# Output of a DFT surrogate for possibly hypothetical materials

crystal & space group & case & functional & remark & result \\
\hline
Al$_{6}$MgSc$_{22}$Zn$_{9}$ & Pmm2 & - & ML-DFT-r2SCAN & - & shear modulus of elasticity 46.3 GPa \\
boron disulfide & P2$_{1}$/c & point defect $\mathrm{Cl_{S}}$ & ML-DD-RSH-CAM & further charges may be stable & (0/-1) charge transition level above the VBM 2.24 eV \\
CdTe(110)/ScNi$_{2}$Ga interface & - & - & ML-DFT-r2SCAN & - & energy per unit interface area 0.04 J m⁻² \\
FeKSTe & C2 & - & ML-DFT-HSE06 & - & predicted electronic band gap 1.67 eV \\